Estimated by a model fitted to DFT

Formula; Theory; Remark; Result
I4/mmm WSi2(110) on Fd-3m ZrMo2(111); ML-r2SCAN+rVV10; -; interface separation energy 5.01 J/m²
NiAl(110) on top of MoO3(100); ML-r2SCAN+rVV10; this method failed a lab check: a work of adhesion's change between two substrates; work of interfacial separation per unit area 1.33 J/m²
Fd-3m LaRu2(111) on Pm-3m SrHg(111); ML-r2SCAN+rVV10; -; interface separation energy 2.02 J/m²
film of TaO2(100) on Ar(111); ML-r2SCAN+rVV10; this method failed a lab check: work of separation; interface separation energy 0.16 J/m²
film of monoclinic MoO2(10-1) on LiNbO2(0001); ML-r2SCAN+rVV10; this method failed a lab check: work of separation; interface separation energy 1.32 J/m²
film of Ge(110) on ZnO(10-10); ML-r2SCAN+rVV10; -; interface separation energy 1.22 J/m²
film of TaB2(10-11) on NbAs2(20-1); ML-r2SCAN+rVV10; -; interface separation energy 1.9 J/m²
I4/mmm HfH2(101) on I4/mmm Y2BiO2(101); ML-r2SCAN+rVV10; -; interface separation energy 1.27 J/m²
film of NbIr(100) on TaS3(10-2); ML-r2SCAN+rVV10; -; interface separation energy 2.84 J/m²
Pm-3n Nb3Au(100) on Fd-3m C(100); ML-r2SCAN+rVV10; this method failed a lab check: work of separation; interface separation energy 5.21 J/m²
film of PtSe2(0001) on SrAg5(0001); ML-r2SCAN+rVV10; -; interface separation energy 1.12 J/m²
R-3m KLuS2(10-14) on Fm-3m Rb2S(110); ML-r2SCAN+rVV10; -; interface separation energy 0.4 J/m²